According to ML-r2SCAN+rVV10, MgSc2Se4 [Fd-3m, no. 227] (remark: without LO-TO splitting) has a highest zone-center phonon of 318 cm⁻¹.
According to ML-DFT-r2SCAN, Mn2SnO6 [P63mc, no. 186] (remark: without LO-TO splitting) has a highest zone-center phonon of 751 cm⁻¹.
At the ML-DFT-r2SCAN level, Sr2YF7 [P1, no. 1] (remark: without LO-TO splitting) shows a highest zone-center phonon of 442 cm⁻¹.
At the ML-DFT-r2SCAN level, Be2Al3TiS8 [R-3m, no. 166] (remark: without LO-TO splitting) shows a highest zone-center phonon of 544 cm⁻¹.
At the ML-r2SCAN+rVV10 level, Cd5Al4S11 [C2, no. 5] (remark: without LO-TO splitting) shows a highest zone-center phonon of 470 cm⁻¹.
At the ML-DFT-r2SCAN level, LiCaRhF6 [P-31c, no. 163] (remark: without LO-TO splitting) shows a highest zone-center phonon of 577 cm⁻¹.
At the ML-DFT-r2SCAN level, SrCl2·2H2O [P21/c, no. 14] (remark: without LO-TO splitting) shows a highest zone-center phonon of 3750 cm⁻¹.
According to ML-DFT-r2SCAN, Mg2Co3VS8 [R-3m] (remark: without LO-TO splitting) has a highest zone-center phonon of 411 cm⁻¹.